Q: What does ML-HSE06 give for Mg34HgZnSe36 (P-3m1)?
A: The high-frequency dielectric constant is 6.03.

Q: What does ML-r2SCAN give for the Lu-Ru-Al compound Lu2RuAl (Cmme, no. 67)?
A: The shear modulus G is 48.5 GPa.